# Estimates from a network trained on simulations for possibly hypothetical materials (not first-principles results)

[ML-r2SCAN meta-GGA] Co₃Ni₂Ir₆ in #2: estimated band gap = 0.00 eV
[ML-r²SCAN+rVV10 with HSE06 band edges] film of Nb(110) on BaSO₄(001): n-type barrier height = 2.93 eV
[ML-r²SCAN+rVV10 with HSE06 band edges] La₂Zr₂O₇(110)/CdZnTe₂(112) [zincblende (110)]: band offset VBM(La₂Zr₂O₇) − VBM(CdZnTe₂) = -2.33 eV
[ML-r²SCAN+rVV10] a-Te–Nb–Ta–Ti–O (11.8 at.% Te, 7.4 at.% Nb, 6.8 at.% Ta, 5 at.% Ti and 69 at.% O) (remark: a learned potential made the glass): energy of formation = -2.33 eV atom⁻¹
[ML-r2SCAN meta-GGA] amorphous As51La24Ta25 oxide (remark: a learned potential made the glass): estimated Eg (with band tails) = 3.71 eV
[ML-r²SCAN with HSE06's shift] amorphous Zn62Co22Ge16 oxide (remark: a learned potential made the glass; this method failed a lab check): estimated Tauc-plot optical bandgap = 2.96 eV
[ML-r2SCAN meta-GGA] GaV₈ in #139, (001) surface: work function φ = 3.94 eV
[ML-r2SCAN meta-GGA] Th4Ti7Mo4PtC16 in P3m1, (11-20) surface: surface energy σ = 1.99 J/m²